# Surrogate-model predictions for real and hypothetical materials

With ML-r2SCAN with HSE06 band edges, we obtain for Zr₃Ir on SiGe(001) (remark: this method failed a lab check) an electron Schottky barrier of 0.41 eV.